Output of a DFT surrogate for possibly hypothetical materials (not simulated directly).

1. Lu2B4O9 [C2], (001) surface: ML-r2SCAN+rVV10 IP 6.57 eV
2. amorphous Hf62La38 oxynitride with 21% N: ML-r2SCAN with HSE06's shift (remark: a learned potential made the glass; this method failed a lab check) predicted Tauc optical gap 3.79 eV
3. Ni (100)–1L GaTe interface: ML-r2SCAN+rVV10 unrelaxed work of separation W_sep 1.36 J/m2
4. Na2CaSiS4 [I-42m]: ML-DFT-r2SCAN high-frequency relative permittivity 4.19